Estimates, from a fitted model

Columns: ML-estimated forbidden gap [electron-volts]; ML-estimated enthalpy of formation [eV/atom]
Gd2O21Sn2Ta2Tm6 4.6 -3.47
ScI3 2.8 -1.40
Na12S2Se11Tl6Zn4 1.9 -0.89
Ga2S2Te 2.5 -0.81
Br3Cd3CeCl6 3.6 -1.62
CaPd0.05Co0.95OS 1.6 -1.85
B4Cu2O11Tm2 2.9 -2.67
Sc3In0.5Al0.5S6 2.2 -1.89
Ga4GeTe7 1.1 -0.43
I0.95Br0.05O3 3.1 -0.20
Li0.18Zn0.82Ge1.1Ga0.9P3 1.9 -0.33
CsEr0.95Tb0.05Se2 3.0 -1.98
Ag2F2O6S2Zr 3.5 -1.82
Ba0.91Ca0.09SnO3 3.5 -2.59
Ca1.8Sr0.2Y2Cu5O10 1.4 -2.16
As2K2Na2Se6 2.0 -0.79
ClHg4Mo2O9Pr 2.7 -1.65
VCl2.82I0.18 1.9 -1.45
Li0.6Sn2As1.99Sb0.01 0.72 -0.25
Cu1.222Ga5.187Se7.571S0.02 1.8 -0.70
Mg0.54Ag0.46Se 1.4 -0.80
CdGdRbS3 3.4 -1.66
BaLu1.7Pr0.3Te4 1.4 -1.67
Br4Pd 1.1 -0.26
Sr3Cu0.4Bi0.6N 0.77 -0.79
K4Ge0.9Sn0.1Se4 2.3 -1.18
La4N1.6P0.4O3 1.8 -2.85
Y2Se3 2.2 -2.14
Lu7RbTe11 1.1 -1.49
B4S2.85O0.15 2.6 -0.51
Ba0.4Ca0.6Tm2O4 5.4 -3.73
Ga1.9Ag0.5S2.5 2.8 -0.83